{"formula": "HfPd on an amorphous ZrO2 substrate, interfacial oxygen 2 nm⁻²", "xc": "ML-r2SCAN", "remark": "a learned potential made the glass; this method failed a lab check", "effective work function [eV]": 3.6}